Surrogate-model predictions

## monoclinic hafnia, Sn–N defect pair (Sn_Hf–N_O)
ML-HSE06 results
complex binding energy ((N_O-Sn_Hf)•• formed from N_O•• + Sn_Hf×, energy released on pairing): 0.39 eV